# ML estimates for possibly hypothetical materials

| crystal | symmetry | system | functional | remark | result |
|---|---|---|---|---|---|
| Ir₂Ru₃W₃ (001) surface | Pmmm, No. 47 | - | ML-r²SCAN | - | work function φ 4.8 eV |
| HgMg₂₀Lu₃K₃Te₃S₂₄ | Fm3̄m, No. 225 | - | ML-r²SCAN+rVV10 | - | isotropic average of the lattice thermal conductivity tensor at 300 K without isotopic disorder (phonon Boltzmann equation, r2SCAN meta-GGA) 2.5 W/(m K) |
| CdGa2GeSb4 | I-4 | - | ML-r²SCAN+rVV10 | - | formation enthalpy -0.1 eV atom⁻¹ |
| Al₀.₇₅Ga₀.₂₅As₀.₈₁₂₅P₀.₁₈₇₅/GaAs₀.₈₇₅P₀.₁₂₅ heterojunction, strained to GaAs (110) | - | - | ML-HSE06 with spin–orbit coupling | this method failed a lab check | valence band discontinuity ΔE_v (positive if higher in Al₀.₇₅Ga₀.₂₅As₀.₈₁₂₅P₀.₁₈₇₅) -0.5 eV |
| AgAl₁₂Zr₈Mg₂Ge₈ (001) surface | I4̄m2, No. 119 | - | ML-r²SCAN | - | surface formation energy 1.0 J/m² |
| Y₂₆.₃Mg₁₂.₃In₃.₈O₅₇.₅ glass | - | - | ML-r²SCAN+rVV10 | a learned potential made the glass | Young's modulus E 113 GPa |
| Zn₂Pd₂V | I4/mmm, No. 139 | - | ML-r²SCAN | - | shear modulus 55 GPa |
| Fm-3m ZrC(100) on P4/mmm NbRu(101), fit 3 | - | - | ML-r²SCAN+rVV10 | this method failed a lab check | W_sep 3.3 J/m² |
| crystalline NbC in contact with amorphous HfO₂ | - | - | ML-r²SCAN | a learned potential made the glass | ideal work of separation with unrelaxed surfaces 1.6 J/m² |
| Mn₅H₁₁Cl₂N₃ | P2₁, No. 4 | - | ML-r²SCAN+rVV10 | - | effective mass of a hole (m*_h) 10 m_0 |
| Si₀.₁₈₇₅Ge₀.₈₁₂₅/Si₀.₀₆₂₅Ge₀.₉₃₇₅ heterojunction, strained to Si₀.₆₈₇₅Ge₀.₃₁₂₅ (001) | - | - | ML-HSE06 with spin–orbit coupling | this method failed a lab check | conduction band discontinuity ΔE_c (positive if higher in Si₀.₀₆₂₅Ge₀.₉₃₇₅) 0.1 eV |
| Zn₃Pt (101) surface | I4/mmm, No. 139 | - | ML-r²SCAN | - | surface formation energy 1.3 J/m² |
| Si₃₀.₂Ta₃.₆Al₂.₅O₄₄.₆N₁₉.₁ glass | - | - | ML-r²SCAN | a learned potential made the glass | form. energy -2.3 eV atom⁻¹ |
| GeS monolayer contacted by AuIn₂(111) | - | - | ML-r²SCAN+rVV10 with HSE06 band edges | this method failed a lab check | barrier height Φ_Bn 0.9 eV |
| beta-titanium | - | Cd at infinite dilution | ML-r²SCAN | - | solution energy referenced to the solute's elemental chemical potential 0.0 eV |
| non-crystalline nickel-iron-silicon-phosphorus (34 at.% Ni, 29 at.% Fe, 12 at.% Si and 25 at.% P) | - | - | ML-r²SCAN | a learned potential made the glass | mass density (ρ) 6.8 g/cc |
| amorphous Ta1O1.52N0.65 on Si | - | - | ML-r²SCAN with hybrid band edges | a learned potential made the glass; this method failed a lab check | conduction band discontinuity ΔE_c (positive if higher in Ta₁O₁.₅₂N₀.₆₅) 0.2 eV |
| RuGa on AlGaN2(000-1) | - | - | ML-r²SCAN with HSE06 band edges | this method failed a lab check | barrier height Φ_Bn 2.4 eV |
| Al0.9375Ga0.0625P/AlAs0.4375P0.5625 on GaAs0.125P0.875(001) | - | - | ML-HSE06 with spin–orbit coupling | this method failed a lab check | valence band discontinuity ΔE_v (positive if higher in Al₀.₉₃₇₅Ga₀.₀₆₂₅P) -0.3 eV |
| Hf₂₆.₇Al₆.₅Ta₁O₆₅.₈ glass | - | - | ML-r²SCAN with HSE06's shift | a learned potential made the glass; this method failed a lab check | estimated Tauc gap energy E_T 5.4 eV |
| tetragonal ZnGeP₂(110) grown on tetragonal K₂MgH₄(001) | - | - | ML-r²SCAN+rVV10 with HSE06 band edges | - | valence band discontinuity ΔE_v (positive if higher in ZnGeP₂) 0.5 eV |
| tin-germanium-antimony-tellurium glass (11 at.% Sn, 23 at.% Ge, 11 at.% Sb and 55 at.% Te) | - | - | ML-r²SCAN+rVV10 | a learned potential made the glass | mass density (ρ) 5.8 g/cc |
| GaAs₀.₇₅Sb₀.₂₅/Si₀.₆₅₆₂₅Ge₀.₃₄₃₇₅ heterojunction, strained to Ge₀.₉₀₆₂₅Sn₀.₀₉₃₇₅ (110) | - | - | ML-HSE06 with spin–orbit coupling | this method failed a lab check | valence band discontinuity ΔE_v (positive if higher in GaAs₀.₇₅Sb₀.₂₅) 0.1 eV |
| AuLaSr₂ | P4mm, No. 99 | - | ML-r²SCAN | - | formation enthalpy -0.4 eV atom⁻¹ |